These calculated values have been blurred a little, so none is exact

compound & symmetry & case & functional & remark & result \\
\hline
molybdenite (MoS2) & P6_3/mmc, No. 194 & complex of the molybdenum vacancy and a substitutional rhenium impurity at the molybdenum site & approximate hybrid DFT (HSE06) & the donor level of Re_Mo is probably too deep & pairing energy (> 0 is attractive) for neutral defects 1.34 eV \\
α-Al2O3 & R-3c & Y on Al's site next to a vacancy of Al & approximate hybrid DFT (HSE06) & Y_Al–v_Al can rearrange into a lower defect; v_Al can rearrange into a lower defect & pairing energy (> 0 is attractive) for Y_Al^{0} + V_Al^{3-} ⇌ (Y_Al–V_Al)^{3-} 0.67 eV \\
monoclinic HfO4Zr & Pc, No. 7 & complex of a substitutional tungsten impurity at the hafnium site and a substitutional silicon impurity at the hafnium site, modeled as an ordered alloy & approximate hybrid DFT (HSE06) & - & pairing energy (> 0 is attractive) for Fermi energy at mid-gap 0.83 eV \\
baddeleyite-type HfO2 & - & complex of a substitutional sulfur impurity at the oxygen site and a substitutional sulfur impurity at the oxygen site & approximate hybrid DFT (HSE06) & a level of S_O–S_O may be missing & pairing energy (> 0 is attractive) for S_O^{-} + S_O^{0} ⇌ (S_O–S_O)^{-} 0.55 eV \\
AlN & - & complex of a substitutional hafnium impurity at the aluminum site and a substitutional germanium impurity at the aluminum site & approximate hybrid DFT (HSE06) & - & pairing energy (> 0 is attractive) for Ge_Al^{-} + Hf_Al^{-} ⇌ (Ge_Al–Hf_Al)^{2-} 1.2 eV \\
GaN & - & complex of a substitutional scandium impurity at the gallium site and a substitutional indium impurity at the gallium site & approximate hybrid DFT (HSE06) & - & pairing energy (> 0 is attractive) for In_Ga^{0} + Sc_Ga^{0} ⇌ (In_Ga–Sc_Ga)^{0} -0.19 eV \\